Li9O7P (P-4m2); ML-GGA-PBEsol; density: 2.23 g/cm³
ZrTi3NbC2N2O (C2); ML-r²SCAN; density: 6.12 g/cm³
PaSc2B2 (P4/mbm); ML-r²SCAN; density: 6.97 g/cm³
W2FeTlO8 (P-3m1); ML-r²SCAN+U; density: 5.88 g/cm³
PbMnTi (I-4c2); ML-r²SCAN; density: 8.60 g/cm³
Ga3NiY2 (Cm); ML-r²SCAN; density: 6.48 g/cm³
Y2Ta3GaO8 (P-1); ML-r²SCAN; density: 8.01 g/cm³
AlInSi2O6 (I41/a); ML-r²SCAN; density: 3.04 g/cm³